Estimates, from a fitted model

# ML-estimated band gap [electron-volts]; ML-estimated volume per atom [Å³]
RbBaNd5O9: 4.6 17.0
NiS0.25O0.75: 2.1 10.3
Sr1.6Ca2.4Ru3O10: 0.33 12.0
orthorhombic Sm2SrS4 (Pnma): 2.8 25
ScSiAgS4: 2.5 20
Cs0.2Li0.8Ca2Nb3O10: 3.7 13.0
WLi2Se4: 1.9 26
cubic V8Cu3MgO16 (Fd-3m): 0.8 10.5
CuFe2InTlS6: 0.72 22
PdRb: 1.6 33
CoH10N2O9: 3.4 9.0
Cs4Hg0.71Sc0.29Se4HO0.5 (P21/c): 1.8 35
CaSc2W5O14: 1.0 11.9
Ta2Hf2O9: 4.6 11.8
YSbSe2O8: 4.2 13.9
KCe2Sm3S8: 1.8 25